Machine-learning estimates, not calculations

crystal  case  theory  migration enthalpy [eV]
rutile TiO2  Re_i, q = +2  estimated r2SCAN  2.16